Machine-learning estimates, not calculations

* Fm-3m Ni(111) on Pnma Ca3AsN(110): ML-predicted r²SCAN+rVV10 (remark: this method failed a lab check: work of separation) work per unit area to separate the interface into two free surfaces 1.54 J/m²
* zinc-blende ZnTe(100) on tetragonal ThOTe(001): ML-predicted r²SCAN+rVV10 work per unit area to separate the interface into two free surfaces 0.44 J/m²